| Compound | Functional | Unrelaxed work of separation [J/m²] |
|---|---|---|
| 1L-PtS$_{2}$ on a Cd(0001) electrode | ML-r2SCAN+rVV10 | 0.58 |
| 1L-WSSe (Se side down) on a HfN(100) electrode | ML-r2SCAN+rVV10 | 0.98 |